formula & space group & system & functional & remark & result \\
\hline
Zr$_2$VFe$_3$ & No. 166 & - & ML-r2SCAN meta-GGA & - & formation energy -0.12 eV/atom \\
SrBi2O6 & P-31m & - & ML-r2SCAN meta-GGA & without LO-TO splitting & highest zone-center phonon 577 cm-1 \\
InS & P4/mbm & - & ML-r²SCAN+rVV10 & - & electron effective mass 0.35 m_e \\
Bi$_2$As$_3$PSe$_9$ & No. 14 & (010) surface & ML-r²SCAN+rVV10 & - & surface energy 0.24 J/m2 \\
Sc$_6$In$_2$C & No. 225 & - & ML-r²SCAN+rVV10 & - & bulk modulus 80 GPa \\
C3H5LiS4 & P21/c & - & ML-r²SCAN+rVV10 & - & electron effective mass 2.68 m_e \\
Sr$_2$Cu$_4$GeP$_3$ & No. 115 & - & ML-r2SCAN meta-GGA & - & plasma frequency 4.03 eV \\
SrN$_4$O$_{10}$ & No. 8 & - & ML-r²SCAN+U and HSE06 & - & static dielectric constant 4.93 \\
Sn$_6$H$_{18}$CaN$_2$O$_7$ & No. 15 & - & ML-r²SCAN+rVV10 & - & formation energy -0.82 eV/atom \\
InAlAs$_2$(001) covered by PtGe$_2$ & - & - & ML-r2SCAN meta-GGA & - & interface energy 0.65 J/m² \\
a-Si$_{0.53}$H$_{0.31}$C$_{0.16}$ (mass density 1.929 g cm⁻³) & - & - & ML-r2SCAN meta-GGA & a learned potential made the glass & static dielectric constant 10.6 \\
Ba$_6$P$_2$S$_3$ & No. 167 & (11$\bar{2}$0) surface & ML-r2SCAN meta-GGA & - & surface energy 0.54 J/m2 \\